ML estimates for possibly hypothetical materials (not calculations).

| Formula | Space group | System | Functional | Remark | Result |
|---|---|---|---|---|---|
| amorphous Nb62Ti38 oxide | - | - | ML-r²SCAN+rVV10 | a learned potential made the glass | Young's modulus (Y) 84 GPa |
| Cu₂Ag₃Rb | Amm2 | - | ML-r²SCAN | - | elastic shear modulus 22 GPa |
| Na₅TlC₁₂(BH₄)₂ | P3̄m1 | - | ML-r²SCAN+rVV10 | - | elastic shear modulus 48 GPa |
| V30In5NBi18 | R-3m | (11-20) surface | ML-r²SCAN | - | γ_surf 0.8 J m⁻² |
| Mg(101̄0)–single-layer Bi₂Te₃ interface | - | - | ML-r²SCAN+rVV10 with HSE06 band edges | this method failed a lab check | n-type Schottky barrier -0.9 eV |
| Hf₉Ge₂Bi₃C₅ | Pc | - | ML-r²SCAN | - | average linear thermal expansion coefficient at 300 K 8 ppm/K |
| Y2HgO4 | Fd-3m | Hg and Y on each other's sites, charge: 0 | ML-r²SCAN | - | defect formation energy E_form of a closely spaced antisite pair 1.4 eV |
| interface of SrSnO₃ with SrSn₀.₂₅Zr₀.₇₅O₃ on Sr₀.₅Pb₀.₅ZrO₃(001) | - | - | an ML model of a dielectric-dependent hybrid with spin–orbit coupling | this method failed a lab check | electron barrier from SrSnO₃ into SrZr₀.₇₅Sn₀.₂₅O₃ 2.3 eV |
| Sr₃Sn₂O₇(100) with a Cu₂GeS₃(010) overlayer | - | - | ML-r²SCAN+rVV10 with HSE06 band edges | - | hole barrier from Cu₂GeS₃ into Sr₃Sn₂O₇ 2.4 eV |
| In₂Er₇Na₇Se₁₉ | P1 | - | ML-r²SCAN+rVV10 | - | average electron effective mass 0.8 m_e |
| Sr₂SBr₂ | P3̄m1 | - | ML-r²SCAN+rVV10 | - | hole eff. mass 1.8 m_e |
| Cmcm Sr2Ta2O7(010) on C2221 Y3TaO7(010), fit 2 | - | - | ML-r²SCAN+rVV10 with HSE06 band edges | - | hole barrier from Sr₂Ta₂O₇ into Y₃TaO₇ -1.2 eV |
| InAsO₄ | I4₁md | - | ML-r²SCAN+rVV10 | - | E_f -1.5 eV per atom |
| NaGaSbO₄F | P1̄ | - | ML-r²SCAN | - | elastic shear modulus 59 GPa |
| Tl₂KCsTe₂ | P3̄m1 | - | ML-r²SCAN+rVV10 | - | hole eff. mass 0.7 m_e |
| In₂KI₃ | I4/mmm | - | ML-r²SCAN+rVV10 | without LO-TO splitting | highest-frequency Γ mode without LO–TO splitting 123 cm-1 |
| Mo(Ca) alloy at 700 K | - | - | ML-r²SCAN | - | Gibbs energy of GB segregation -1.5 eV |
| MgCd7O8 | Cm | neutral Mg vacancy, Mg-rich | ML-r²SCAN | - | energy of formation 9.1 eV |
| Pd deposited on c-BN(110) | - | - | ML-r²SCAN with HSE06 band edges | this method failed a lab check | n-type Schottky barrier 3.1 eV |
| MnTiSi₂ | Cmcm | - | ML-r²SCAN, quasi-harmonic to first order | - | r2SCAN-calculated average linear thermal expansivity at T = 300 K 9 ppm/K |
| YBa₃₁O₃₁N | P4mm | - | ML-r²SCAN | without LO-TO splitting | highest-frequency Γ mode without LO–TO splitting 466 cm-1 |
| GaScLa₂O₆ | P2₁/c | Zn dopant on a La site | ML-r²SCAN with HSE06 band edges | further charges may be stable | (+/0) defect level above the top of the valence band 0.8 eV |
| Sn(100)/KCl(001) stack | - | - | ML-r²SCAN+rVV10 with HSE06 band edges | - | n-type Schottky barrier 3.2 eV |
| RuCa₂GeO₆ | P2₁/c | - | ML-r²SCAN+U | without LO-TO splitting | highest-frequency Γ mode without LO–TO splitting 750 cm-1 |
| Ba12Si3O5 | P21/c | (110) surface | ML-r²SCAN | - | γ_surf 0.4 J m⁻² |
| interface between Ni₃Ga and a-Al₂O₃ | - | - | ML-r²SCAN | a learned potential made the glass; this method failed a lab check | effective gate work function φm,eff 4.3 eV |
| CaCrHf₆ | Pm3̄ | - | ML-r²SCAN | - | estimated energy band gap 0.0 eV |
| Rh₂LaAs₂ | I4/mmm | - | ML-r²SCAN | without LO-TO splitting | highest-frequency Γ mode without LO–TO splitting 243 cm-1 |
| Ho(101̄0) on a SrS(100) substrate | - | - | ML-r²SCAN+rVV10 with HSE06 band edges | this method failed a lab check; 4f levels left out | n-type Schottky barrier 0.2 eV |
| Cr4RuRh | F-43m | (100) surface | ML-RPBE | - | DFT (RPBE) adsorption energy for H* -0.7 eV |
| Bi2InGaO6 | P21/c | - | ML-r²SCAN | - | estimated energy band gap 3.2 eV |
| Al₂LiO₄H | P1̄ | - | ML-r²SCAN | without LO-TO splitting | highest-frequency Γ mode without LO–TO splitting 2722 cm-1 |